Machine-learning estimates, not calculations

When the 1NN complex of a single Zn atom replacing Si with interstitial Ni in 4H-SiC is calculated with ML-estimated HSE06 (remark: shallow levels aren't counted), the E(+1/0) − E_VBM is 0.06 eV.

When S on N's site next to Si on N's site in β-Si3N4 is calculated with estimated HSE06 (remark: shallow levels aren't counted), the position of the +2/0 level above the VBM is 2.59 eV.

When a K_Zr substitution paired with tellurium substituting for oxygen in Hf0.5Zr0.5O2 in hafnia's polar orthorhombic form, with Hf and Zr in alternate (001) planes is calculated with estimated HSE06 (remark: shallow levels aren't counted), the energy of the +1/-1 transition above the valence band top is 2.19 eV.

When B on the Hf site paired with a La_Hf substitution in ferroelectric orthorhombic HfO2 is calculated with ML-estimated HSE06 (remark: shallow levels aren't counted), the -2/-4 thermodynamic level (from VBM) is 5.68 eV.

We ran ML-estimated HSE06 on a vacant Al site directly beside Re at a site normally held by Al in θ-Al2O3 (remark: shallow levels aren't counted) and found that its ε(-2/-3) referenced to the valence band edge is 5.43 eV.

When a complex of one Sn atom in place of a host Ga atom and a single P atom replacing Ga at nearest-neighbour separation in wurtzite GaN (space group P63mc) is calculated with estimated HSE06 (remark: shallow levels aren't counted), the +3/+1 level, VBM-referenced is 2.35 eV.

When the first-neighbour pair formed by As substituting for Si and Cl occupying one Si site in diamond cubic Si (space group Fd-3m) is calculated with estimated HSE06 (remark: shallow levels aren't counted), the position of the +1/0 level above the VBM is 0.77 eV.

We ran surrogate HSE06 on the As_O-Ge_Si complex in α-quartz SiO2 (space group P3221) (remark: shallow levels aren't counted) and found that its thermodynamic 0/-1 level above the valence band is 3.84 eV.